Rough figures, taken from calculations and perturbed at random

Within approximate HSE06, substitutional Mg on the Si site with a single C atom replacing Si as its nearest neighbour in quartz (SiO2) (P3221) (remark: C_Si–Mg_Si can rearrange into a lower defect) is found to have a transition level below conduction band (0/-1) of 5.17 eV.
Within approximate HSE06, C on Ga's site next to Si on Ga's site in hexagonal GaN (remark: at or just beyond a band edge in HSE06) is found to have a transition level below conduction band (+1/0) of -0.49 eV.
Within approximate HSE06, a Ga atom occupying an As site beside Ga replacing an As atom in zinc-blende GaAs is found to have a ε(-1/-2) measured down from the conduction band edge of 0.61 eV.
Within approximate HSE06, Be on B's site next to C on B's site in bulk hexagonal BN is found to have a ε(0/-1) measured down from the conduction band edge of 0.72 eV.
A nearest-neighbor pair of Zr in place of one Al atom and La in place of one Al atom in alpha-Al2O3 (R-3c) was studied in approximate HSE06, where its transition level below conduction band (0/-1) equals 0.51 eV.
Within approximate HSE06, the nearest-neighbour configuration of N at a site normally held by O and an interstitial Li atom in wurtzite ZnO (remark: N_O–Li_i(+4) may not be converged) is found to have a transition level below conduction band (+4/+1) of 2.22 eV.
Within approximate HSE06, Te at a site normally held by Si and the V_Si defect side by side in silicon is found to have an energy of the -1/-2 transition below the conduction band bottom of 0.39 eV.
The Li_Be-H_i complex in α-BeO was studied in approximate HSE06, where its E_C − ε(0/-2) equals 3.22 eV.
The Ga vacancy directly beside In at a site normally held by Ga in beta-Ga2O3 (C2/m) was studied in approximate HSE06 (remark: In_Ga–v_Ga(-3) may not be converged; In_Ga–v_Ga can rearrange into a lower defect), where its -2/-3 transition level relative to the CBM (downward) equals 2.09 eV.
One Sc atom in place of a host Al atom as a nearest neighbour of substitutional Sc on the Al site in wurtzite AlN was studied in approximate HSE06, where its CBM-referenced depth of ε(0/-1) equals -0.06 eV.
The 1NN complex of the V_O defect with Ta at a site normally held by Zr in monoclinic ZrO2 was studied in approximate HSE06, where its +2/+1 transition level relative to the CBM (downward) equals 1.47 eV.
Within approximate HSE06, B replacing a C atom paired with Ge in place of one Si atom in 4H-SiC is found to have a distance of the 0/-1 level below the conduction band of 2.62 eV.